Pt3Cu3Sm (space group #164) was studied in ML-PBEsol, where its bulk modulus equals 173 GPa.
the ZnxCd1−xSe (x = 0.0625)/CdSe1−xTex (x = 0.1875) heterojunction, (001) orientation, at the in-plane lattice constant of InP was studied in ML-HSE06 with spin–orbit coupling (remark: this method failed a lab check), where its hole barrier from the first layer into the second equals -0.34 eV.
Within ML-r2SCAN, amorphous SiO2/HfO2 with an oxide layer of Po, at 3.6×10¹⁴ cations/cm² (remark: a learned potential made the glass; this method failed a lab check; the HfO2 is largely crystalline) is found to have a threshold shift of -0.844 V.
LiF (100) (Fm-3m)/Ag3PS4 (100) (Pmn21) was studied in ML-r2SCAN+rVV10 with HSE06 band edges, where its valence offset (film less substrate) equals -3.82 eV.
Within ML-r2SCAN, a-Zr27Cu27Al35Ta11 (remark: a learned potential made the glass) is found to have a formation energy of -0.20 eV/atom.
Within ML-r2SCAN+rVV10 with HSE06 band edges, the point defect I_Te in GaKTe2 (space group #122) (under the most favorable growth conditions for the defect) (remark: further charges may be stable) is found to have a formation energy with Fermi level in mid gap of 1.25 eV.
A (0001) slab of BiPt2Si7F24 (space group #160) was studied in ML-r2SCAN+rVV10, where its surface energy equals 0.12 J/m2.
A (111) slab of AuRh2Sc (space group #123) was studied in ML-r2SCAN, where its adsorption energy of H by r2SCAN equals -0.94 eV.
Sr2GeSe4 (100) (Ama2)/ScNiSb (110) (F-43m) was studied in ML-r2SCAN+rVV10 (remark: this method failed a lab check), where its work of separation equals 1.15 J/m².
Mg5Co11Ge2 (space group P4/mmm) was studied in ML-r2SCAN, where its bulk modulus equals 111 GPa.
the crystalline Hf3NbN4–Al2O3 interface was studied in ML-r2SCAN (remark: a learned potential made the glass; this method failed a lab check), where its effective work function equals 4.99 eV.
Pm-3m BaMoO3(110) on Fm-3m Na2O(111) was studied in ML-r2SCAN+rVV10 (remark: this method failed a lab check), where its work of separation equals 0.54 J/m².
Within ML-r2SCAN, Ba3Ni16BiSO14 (space group P4/mmm) is found to have a resistivity at 300 K of 62 μΩ cm.
BaAl2O4 (0001) (P6322)/CdS (110) (F-43m) was studied in ML-r2SCAN+rVV10 (remark: this method failed a lab check), where its work of separation equals 0.94 J/m².
Al on Si's site in Ag2ZnSiTe4 (space group I-4) was studied in ML-HSE06 (remark: further charges may be stable), where its transition level above valence band (0/-1) equals 0.04 eV.
Within ML-r2SCAN+rVV10, non-crystalline 69HfO2–20TiO2–11SiO2 (mol%) (remark: a learned potential made the glass) is found to have a Young's modulus of 134 GPa.